Surrogate-model predictions for possibly hypothetical materials:

We ran ML-r²SCAN with HSE06 band edges on an oxygen self-interstitial (O_i) in Mn2 O7 Sc2 (Fd-3m) (remark: further charges may be stable) and found that its (0/-) acceptor level above the valence band is 2.15 eV.
When Mg6Sr2Ru3NbO18 (Cm) is calculated with ML-r2SCAN, the electron band mass is 5.8 m_e.
When F-43m NiMnSb(111) on C2/c ZnSiO3(100) is calculated with ML-r²SCAN+rVV10 with HSE06 band edges (remark: this method failed a lab check), the n-type barrier height is 1.66 eV.
When B3 O7 Ta1 (P-1) is calculated with ML-r2SCAN, the shear modulus is 58 GPa.
We ran ML-r²SCAN with hybrid band edges on a film of a-Al0.8Sr0.2O1.02N0.25 on 4H-SiC (remark: a learned potential made the glass; this method failed a lab check) and found that its barrier height for electrons going from 4H-SiC to Al0.8Sr0.2O1.02N0.25 is 0.64 eV.
When As1 La7 Mn10 O19 (Pnnm) is calculated with ML-r²SCAN+U, the orientation-averaged linear expansion coefficient α(300 K) is 10.8 ppm/°C.
When spinel MnSc2S4 (at a temperature of 300 K) is calculated with ML-r2SCAN, the k_L (no isotope scattering) is 9.3 W/(m·K).
When Bi6 Mn1 O14 Pu1 (P-1) is calculated with ML-HSE06, the formation energy per atom is -1.45 eV per atom.
We ran ML-r2SCAN on a stack with a mixed oxide of holmium (50%) and promethium (50%) between amorphous SiO2 and amorphous HfO2 (remark: a learned potential made the glass; this method failed a lab check; the HfO2 is largely crystalline) and found that its ΔV_th is -0.452 V.
We ran ML-r²SCAN+rVV10 on the (211) surface plane of Ag2 Be1 S4 Sn1 (I-42m) and found that its ionization energy is 5.86 eV.
When Cs6 O6 Pa1 (R-3) is calculated with ML-r²SCAN+rVV10, the shear modulus is 11.0 GPa.
When Ga2 O6 Ra3 (I4/mmm) is calculated with ML-HSE06, the electronic part of the relative permittivity (ε_el) is 4.03.
We ran ML-r²SCAN+rVV10 on Re (0001)/orthorhombic perovskite-type CaTiO3 (001) (remark: this method failed a lab check) and found that its work of separation W_sep is 1.49 J/m^2.
When Cd1 Ge1 Se2 (P3m1) is calculated with ML-r²SCAN+rVV10 (remark: without LO-TO splitting), the maximum zone-center phonon frequency (no LO-TO splitting) is 206 cm⁻¹.
When amorphous Al87Sc13 oxynitride with 12% N is calculated with an ML model of a learned potential, the ρ is 3.08 g/cm³.
When As2 Ca1 O10 V2 (C2/m) is calculated with ML-r²SCAN+U, the valence-band hole effective mass is 8.5 m_e.
When WGe2 on BP(110) is calculated with ML-r2SCAN, the interfacial energy is 1.91 J/m^2.
When a Ge (110) [Fd-3m]/Cu2ZnGeTe4 (001) [I-4] heterostructure is calculated with ML-r²SCAN+rVV10 with HSE06 band edges, the barrier height for holes going from Ge to Cu2ZnGeTe4 is 0.28 eV.
We ran ML-r2SCAN on La4NiIr3 (Pmm2) and found that its shear modulus is 20.6 GPa.
We ran ML-HSE06 on Ca1 O4 Sb2 (C2) and found that its estimated band gap is 3.72 eV.
We ran ML-r²SCAN+rVV10 on Mg1 Pb1 S2 (R-3m) and found that its orientation-averaged linear expansion coefficient α(300 K) is 18.3 ppm/°C.
When the W_Rh–Rh_W double antisite in Rh5 W1 (Cmmm) (charge: 0) is calculated with ML-r2SCAN, the energy cost of swapping two nearby atoms is 0.93 eV.
When N6 Sc3 Ta2 (I4/mmm) is calculated with ML-r2SCAN, the estimated band gap is 0.00 eV.
When Fm-3m CsF(110) on R-3c LaAlO3(10-14) is calculated with ML-r²SCAN+rVV10 (remark: this method failed a lab check), the work of separation W_sep is 0.82 J/m^2.
We ran ML-HSE06 with spin–orbit coupling on CdS/AlAsSb (Sb fraction 0.5) (substrate: InP(001)) (remark: this method failed a lab check) and found that its barrier height for electrons going from CdS to AlAs0.5Sb0.5 is 1.01 eV.
When the (310) surface plane of Al11 Ba2 In11 Mg2 (I422) is calculated with ML-r²SCAN+rVV10, the vacuum work function is 3.83 eV.
We ran ML-r²SCAN+rVV10 on Au3 Ce8 P4 (C2/m) and found that its K_0 is 63 GPa.
We ran ML-DD-r²SCANH with spin-orbit coupling on Hf6Be2Al3PN14 (Cm) and found that its estimated band gap is 2.89 eV.
We ran ML-HSE06 with spin–orbit coupling on In0.375Ga0.625As0.125Sb0.875/AlAsSb (Sb fraction 0.8125) (substrate: InAs0.1875P0.8125(001)) (remark: this method failed a lab check) and found that its barrier height for electrons going from In0.375Ga0.625As0.125Sb0.875 to AlAs0.1875Sb0.8125 is 0.32 eV.
When La2CoFeO6 (R-3) (at 300 K) is calculated with ML-r²SCAN+U, the k_L (no isotope scattering) is 2.99 W/(m·K).
We ran ML-r²SCAN+rVV10 with HSE06 band edges on Fm-3m Ga(100) on Fm-3m GeTe(100) (remark: this method failed a lab check) and found that its n-type barrier height is 0.33 eV.
We ran ML-HSE06 with spin–orbit coupling on InAlP (In fraction 0.75)/Al0.5Ga0.5As0.5625P0.4375 (substrate: AlAs0.625Sb0.375(001)) (remark: this method failed a lab check) and found that its barrier height for electrons going from In0.75Al0.25P to Al0.5Ga0.5As0.5625P0.4375 is -0.07 eV.